Estimates from a network trained on simulations for real and hypothetical materials (not calculations)

When Sr2ZnGe2N4 (Pm) is calculated with ML-HSE06, on the structure from B3LYP, the electronic contribution to the relative permittivity at the HSE06 level is 5.67.

When amorphous Si20La17.1O57.2N5.7 is calculated with an ML model of a learned potential, the density ρ is 4.49 g/cm^3.

We ran ML-r²SCAN+U and HSE06 on Al4V2O9 (P21/m) and found that its optical dielectric constant is 3.65.

We ran ML-r²SCAN+rVV10 on a neutral vacant Al site (VAl) in Al3S4 (Fd-3m) (Al-rich conditions) and found that its defect formation enthalpy ΔHf is -0.78 eV.

We ran ML-r²SCAN+rVV10 on a neutral vacant Cr site (VCr) in Cr2Rb5S6 (C2/c) (Cr-rich conditions) and found that its defect formation enthalpy ΔHf is 3.26 eV.

When amorphous Si69Sr16Al15 oxynitride with 16% N is calculated with ML-r²SCAN+rVV10 (remark: a learned potential made the glass), the formation energy E_f is -2.75 eV per atom.

When V3RbCs2Fr3S9 (C2/c) is calculated with ML-r²SCAN+rVV10, the me* is 6.9 m₀.

When Rh8Sn7Co8Mn8N (P-31c) is calculated with ML-r2SCAN meta-GGA, the modulus of rigidity is 79 GPa.

We ran ML-r2SCAN meta-GGA on CaGeSeO6 (P-31c) and found that its optical dielectric constant is 3.43.

We ran ML-r²SCAN+rVV10 on Re(0001) on LiYF4(101) (scheelite structure) (remark: this method failed a lab check) and found that its W_sep is 0.54 J m⁻².

We ran ML-r²SCAN+rVV10 on monolayer GeS on Al(110) and found that its ideal work of separation (unrelaxed) is 1.12 J m⁻².

When the ScOBr bilayer is calculated with ML-r²SCAN+rVV10 (remark: this method failed a lab check), the work of separation W_sep is 0.213 J m⁻².

When amorphous indium-antimony-selenium (24 at.% In, 27 at.% Sb and 49 at.% Se) is calculated with ML-r²SCAN+rVV10 (remark: a learned potential made the glass), the formation energy E_f is -0.33 eV per atom.

We ran ML-r²SCAN+D3 on amorphous gallium-germanium-tellurium-sulfur (20 at.% Ga, 4 at.% Ge, 6 at.% Te and 70 at.% S) (remark: a learned potential made the glass) and found that its energy of formation is -0.29 eV per atom.

We ran ML-r2SCAN meta-GGA on Y solute in Ag at 550 K and found that its grain boundary segregation free energy is -0.42 eV.

When Si on N's site in Sr2NbN3 (C2/c) is calculated with ML-HSE06 hybrid DFT (remark: further charges may be stable), the transition level ε(1+/0) measured from the VBM is 1.27 eV.

We ran ML-r2SCAN meta-GGA on Al2Mg2Ga (Immm) and found that its heat of formation is 0.01 eV per atom.

When a Cu3Hf gate electrode on a-ZrO2 is calculated with ML-r2SCAN meta-GGA (remark: a learned potential made the glass), the work of separation W_sep without relaxation is 2.49 J m⁻².

When amorphous Nb16.7Sr11Zr10.2O40.4N21.8 is calculated with ML-r²SCAN+rVV10 (remark: a learned potential made the glass), the formation energy E_f is -2.59 eV per atom.

When PaCo2LaO6 (R-3) is calculated with ML-r²SCAN+U, the predicted bandgap energy is 2.84 eV.

When amorphous germanium-tellurium-selenium-sulfur (4 at.% Ge, 54 at.% Te, 4 at.% Se and 38 at.% S) is calculated with ML-r²SCAN+rVV10 (remark: a learned potential made the glass), the Young's modulus is 17.0 GPa.

We ran ML-r2SCAN meta-GGA on IrRhTaTi (I-4m2) and found that its plasma frequency is 5.67 eV.

When Zn5TeSe4 (R3m) is calculated with ML-r²SCAN+rVV10, the heat of formation is -0.76 eV per atom.

When Ca(001) on N-ended TaN(0001) (tungsten carbide structure) is calculated with ML-r²SCAN+rVV10 (remark: this method failed a lab check), the W_sep is 3.61 J m⁻².